# Values estimated by a neural network for materials that may not exist

With ML-HSE06, we obtain for BeS (beryllium sulfide) [R3m, rhombohedral] a high-frequency dielectric constant of 4.85. With ML-r2SCAN+rVV10 with HSE06 band edges, we obtain for the As_Se defect in SrTeSe2 [Pm, monoclinic] (remark: further charges may be stable) a charge-state transition level (0/-) referenced to the VBM of 0.17 eV.